Output of a DFT surrogate for real and hypothetical materials.

InAs/GaAs₁₋ₓSbₓ (x = 0.875), strained to In₀.₆₈₇₅Ga₀.₃₁₂₅As (001) / ML-HSE06 with spin–orbit coupling (remark: this method failed a lab check) / conduction band discontinuity ΔEc (positive if higher in GaAs₀.₁₂₅Sb₀.₈₇₅) 0.86 eV
Ge/In₀.₀₆₂₅Ga₀.₉₃₇₅P₀.₃₁₂₅Sb₀.₆₈₇₅, strained to Ge (001) / ML-HSE06 with spin–orbit coupling (remark: this method failed a lab check) / conduction band discontinuity ΔEc (positive if higher in In₀.₀₆₂₅Ga₀.₉₃₇₅P₀.₃₁₂₅Sb₀.₆₈₇₅) 0.18 eV
AlAs₁₋ₓSbₓ (x = 0.5625)/GaAs₁₋ₓSbₓ (x = 0.625), strained to ZnSe₀.₅Te₀.₅ (110) / ML-HSE06 with spin–orbit coupling (remark: this method failed a lab check) / conduction band discontinuity ΔEc (positive if higher in GaAs₀.₃₇₅Sb₀.₆₂₅) -0.16 eV
InₓGa₁₋ₓP (x = 0.5)/InₓGa₁₋ₓAs (x = 0.1875), strained to In₀.₆₂₅Al₀.₃₇₅As (001) / ML-HSE06 with spin–orbit coupling (remark: this method failed a lab check) / conduction band discontinuity ΔEc (positive if higher in In₀.₁₈₇₅Ga₀.₈₁₂₅As) -0.41 eV
GaAs₁₋ₓSbₓ (x = 0.625)/Al₀.₃₇₅Ga₀.₆₂₅As₀.₉₃₇₅P₀.₀₆₂₅, strained to InP (001) / ML-HSE06 with spin–orbit coupling (remark: this method failed a lab check) / conduction band discontinuity ΔEc (positive if higher in Al₀.₃₇₅Ga₀.₆₂₅As₀.₉₃₇₅P₀.₀₆₂₅) 0.04 eV
In0.5625Ga0.4375Sb/CdS0.1875Te0.8125 on MgTe(110) / ML-HSE06 with spin–orbit coupling (remark: this method failed a lab check) / conduction band discontinuity ΔEc (positive if higher in CdS₀.₁₈₇₅Te₀.₈₁₂₅) 0.23 eV
CdS0.625Se0.375/In0.625Al0.375P on In0.375Ga0.625As(001) / ML-HSE06 with spin–orbit coupling (remark: this method failed a lab check) / conduction band discontinuity ΔEc (positive if higher in In₀.₆₂₅Al₀.₃₇₅P) 0.91 eV
AlAs₁₋ₓPₓ (x = 0.5)/GaAs, strained to In₀.₁₈₇₅Al₀.₈₁₂₅As (001) / ML-HSE06 with spin–orbit coupling (remark: this method failed a lab check) / conduction band discontinuity ΔEc (positive if higher in GaAs) 0.04 eV
In₀.₃₁₂₅Ga₀.₆₈₇₅As₀.₇₅Sb₀.₂₅/In₀.₁₂₅Al₀.₈₇₅As₀.₃₇₅Sb₀.₆₂₅, strained to GaSb (001) / ML-HSE06 with spin–orbit coupling (remark: this method failed a lab check) / conduction band discontinuity ΔEc (positive if higher in In₀.₁₂₅Al₀.₈₇₅As₀.₃₇₅Sb₀.₆₂₅) 1.04 eV
InₓGa₁₋ₓP (x = 0.1875)/In₀.₁₂₅Al₀.₂₅Ga₀.₆₂₅As₀.₀₆₂₅P₀.₀₆₂₅Sb₀.₈₇₅, strained to GaAs (001) / ML-HSE06 with spin–orbit coupling (remark: this method failed a lab check) / conduction band discontinuity ΔEc (positive if higher in In₀.₁₂₅Al₀.₂₅Ga₀.₆₂₅As₀.₀₆₂₅P₀.₀₆₂₅Sb₀.₈₇₅) -0.06 eV
In₀.₈₇₅Al₀.₁₂₅As₀.₈₇₅Sb₀.₁₂₅/In₀.₀₆₂₅Al₀.₈₁₂₅Ga₀.₁₂₅As, strained to GaSb (001) / ML-HSE06 with spin–orbit coupling (remark: this method failed a lab check) / conduction band discontinuity ΔEc (positive if higher in In₀.₀₆₂₅Al₀.₈₁₂₅Ga₀.₁₂₅As) 0.69 eV
MgS₁₋ₓSeₓ (x = 0.75)/GaAs, strained to GaSb (001) / ML-HSE06 with spin–orbit coupling (remark: this method failed a lab check) / conduction band discontinuity ΔEc (positive if higher in GaAs) -1.01 eV
InₓGa₁₋ₓAs (x = 0.8125)/AlAs₁₋ₓSbₓ (x = 0.3125), strained to InP (001) / ML-HSE06 with spin–orbit coupling (remark: this method failed a lab check) / conduction band discontinuity ΔEc (positive if higher in AlAs₀.₆₈₇₅Sb₀.₃₁₂₅) 0.91 eV
InₓGa₁₋ₓAs (x = 0.625)/In₀.₁₂₅Al₀.₆₈₇₅Ga₀.₁₈₇₅Sb, strained to Si₀.₂₅Ge₀.₇₅ (001) / ML-HSE06 with spin–orbit coupling (remark: this method failed a lab check) / conduction band discontinuity ΔEc (positive if higher in In₀.₁₂₅Al₀.₆₈₇₅Ga₀.₁₈₇₅Sb) 0.45 eV
In₀.₃₇₅Ga₀.₆₂₅As₀.₆₂₅P₀.₃₇₅/MgS, strained to GaAs (001) / ML-HSE06 with spin–orbit coupling (remark: this method failed a lab check) / conduction band discontinuity ΔEc (positive if higher in MgS) 0.71 eV
InₓGa₁₋ₓAs (x = 0.125)/MgSe, strained to Al₀.₇₅Ga₀.₂₅Sb (001) / ML-HSE06 with spin–orbit coupling (remark: this method failed a lab check) / conduction band discontinuity ΔEc (positive if higher in MgSe) 1.16 eV